Machine-learning estimates, not calculations

cubic NiAl (110)/rhombohedral NiBr2 (0001) interface by estimated r²SCAN+rVV10 (remark: this method failed a lab check: work of separation) -> work of separation (WoS) 0.31 J m⁻²
cubic GaN (100)/rhombohedral FeBO3 (10-14) interface by estimated r²SCAN+rVV10 -> work of separation (WoS) 2.67 J m⁻²
hexagonal CuS (0001)/rhombohedral Ga3PO7 (11-20) interface by estimated r²SCAN+rVV10 (remark: this method failed a lab check: work of separation) -> work of separation (WoS) 1.25 J m⁻²
rutile RuO2 (110)/NaCl-type TbTe (100) interface by estimated r²SCAN+rVV10 -> work of separation (WoS) 2.92 J m⁻²
cubic BaMoO3 (110)/orthorhombic Sr2In2O5 (100) interface by estimated r²SCAN+rVV10 (remark: this method failed a lab check: work of separation) -> work of separation (WoS) 2.84 J m⁻²
cubic PrB6 (111)/cubic BaMoO3 (111) interface by estimated r²SCAN+rVV10 -> work of separation (WoS) 2.99 J m⁻²
rhombohedral NiS (11-20)/bcc K (100) interface by estimated r²SCAN+rVV10 -> work of separation (WoS) 1.68 J m⁻²
B2 HoMg (100)/bcc Li (110) interface by estimated r²SCAN+rVV10 -> work of separation (WoS) 1.38 J m⁻²